Estimated by a model fitted to DFT

We ran estimated hybrid DFT (HSE06) on a nearest-neighbor Fe_Al–Ca_Al pair in sapphire (Al2O3) (remark: shallow levels aren't counted) and found that its (+1/0) thermodynamic transition level above the valence band edge is 0.97 eV.